However they are worded, all statements below give machine-learned estimates of the named method's results, not calculations or measurements. Some random noise has been added.

The best-site segregation energy (interface minus semiconductor interior) obtained with ML-estimated r2SCAN for Al on a host lattice site at the CuTe (relaxed from COD 1526237)/Si(001) interface (remark: an idealized interface) is -1.7 eV.
The ML-estimated r2SCAN segregation energy (minimum dopant energy over interface sites minus its energy within the semiconductor) for the Al_i defect at the junction of Pt5Ga3 (relaxed from COD 1523253) and Si(001) (remark: an idealized interface) is -2.8 eV.
In ML-estimated HSE06, the pair binding energy (energy of the isolated neutral defects minus that of the neutral pair) associated with the Na_Ga substitutional defect in the first coordination shell of interstitial S in InGaZnO4 is 2.74 eV.
The ML-estimated HSE06 value of the capture energy (drop in energy on adding one neutral interstitial to the neutral cluster) for the complex formed when interstitial Pd joins the Sb2V complex in germanium is about 2.4 eV.
Evaluating the interfacial segregation energy (energy at the preferred interface site, taking the semiconductor interior as zero) for an extra Nb atom between lattice sites at the SiGe(110) face beneath a layer of TaSi2 (remark: an idealized interface) with ML-estimated r2SCAN gives about -3.05 eV.
For reference, the ML-estimated r2SCAN relaxed work of separation (impurity left on the energetically preferred surface) for Sn(100) in contact with Ta2O5(100) (B-type pentoxide structure) across an interface containing Si at 12.2 atoms per nm² (remark: not checked against measurements) is 0.6 J/m².
For a cluster of three P substituted next to a vacancy in germanium with one vanadium atom in an interstitial position attached (remark: all defects neutral), the interstitial-to-cluster binding energy at the ML-estimated HSE06 level of theory is about 3.7 eV.
Our ML-estimated r2SCAN estimate of the relaxed film-substrate work of separation for the Na(110)/LaAlO3(10-10) (rhombohedral perovskite structure) interface with 1.36 ML of B (remark: not checked against measurements) is 1.1 J/m².
The ML-estimated r2SCAN interface segregation energy for an interstitial O atom placed at the PdGe-on-Si(111) interface (remark: an idealized interface) is about 0.0 eV.
Based on ML-estimated HSE06, the pair binding energy for an extra S atom between lattice sites and one Pd atom in place of a host B atom side by side in bulk hexagonal BN (remark: all defects neutral) is estimated at about 2.07 eV.
Evaluating the pairwise binding energy for an extra Nb atom between lattice sites paired with a vacant Sr site at nearest-neighbour distance in tetragonal SrTiO3 (remark: all defects neutral) with ML-estimated HSE06 gives 7.56 eV.
As for an interstitial Ni atom at the ScCo (relaxed from COD 1523971)/Si(110) interface (remark: an idealized interface), the segregation energy (negative when the best interface site is more stable than a site inside the semiconductor) with ML-estimated r2SCAN comes out at -1.21 eV.
For the binding energy (drop in energy from two distant neutral defects to one neutral pair) for SiGe, ordered as zinc blende (the real alloy is random) containing Al on the Si sublattice and an extra Ru atom between lattice sites as nearest neighbours, the ML-estimated HSE06 value is about 1.48 eV.
For the B_i defect where ScNiGa2 (relaxed from COD 1522446) meets Si(001) (remark: an idealized interface), the ML-estimated r2SCAN interface segregation energy is -3.59 eV.
Applied to the N_Te substitutional defect paired with Ga substituting for Cd at nearest-neighbour distance in CdTe, ML-estimated HSE06 gives the pair binding energy (neutral charge states, negative if unbound) as 1.76 eV.
Based on ML-estimated r2SCAN+rVV10, the relaxed film-substrate work of separation for Au(111) on Mo-ended MoB2(0001) (rhombohedral MoB2 structure) with 1.1e15 atoms/cm² of O between them (remark: this method has passed no lab check, and failed one on pairs that react) is estimated at about 0.60 J/m2.
We consider one Co atom in an interstitial position with Ni occupying one Ca site as its nearest neighbour in CaF2 (Fm-3m) (remark: all defects neutral), for which the ML-estimated HSE06 defect-pair binding energy is 3.5 eV.
The segregation energy (negative when the best interface site is more stable than a site inside the semiconductor) that ML-estimated r2SCAN assigns to the Ge_Si substitutional defect at the buried interface of Mo3Ga-covered Si(110) (remark: an idealized interface) is -0.3 eV.
